Formula & Space group & Functional & Lowest of the three principal unscreened plasma energies [eV] \\
\hline
tetragonal Ru$_2$Pd$_3$Nb$_{13}$Mg$_2$ & No. 115 & ML-r2SCAN meta-GGA & 2.24 \\
rhombohedral BIrPd$_2$ & No. 160 & ML-r2SCAN meta-GGA & 4.69 \\
hexagonal W$_3$NaS$_3$ & No. 176 & ML-r2SCAN meta-GGA & 0.25 \\
orthorhombic GaCu$_3$La$_2$ & No. 44 & ML-r2SCAN meta-GGA & 3.03 \\
rhombohedral PtTa$_3$Mg$_3$ & No. 148 & ML-r2SCAN meta-GGA & 2.04 \\
tetragonal IrPd$_3$La$_2$Ge$_4$ & No. 115 & ML-r2SCAN meta-GGA & 2.19 \\
rhombohedral FeTa$_6$Y$_2$GeC$_6$ & No. 166 & ML-r2SCAN meta-GGA & 1.95 \\
tetragonal NiPdCaS$_2$ & No. 119 & ML-r2SCAN meta-GGA & 1.90 \\